Neural-network predictions for real and hypothetical materials (not calculations):

Q: What does ML-r²SCAN+rVV10 give for 55.1SnO2–19.8In2O3–25.1SiO2 glass (mol%) (remark: a learned potential made the glass)?
A: The elastic modulus (E) is 105 GPa.

Task: estimate the ML-r²SCAN result for Ta deposited on Ga2AsP(110).
Answer: γ_int 0.13 J m-2

Task: estimate the ML-r²SCAN result for GdAlNb2O6 (Pmc2_1, orthorhombic).
Answer: mean linear CTE at room temperature 5.3 10⁻⁶/K

Q: What does an ML model of the study of a defect (r²SCAN, against HSE06's band edges) give for interstitial O in Cu2BeSiTe4 (I-4) (remark: further charges may be stable)?
A: The mid-gap defect formation energy in the most favourable chemical-potential limit is 3.03 eV.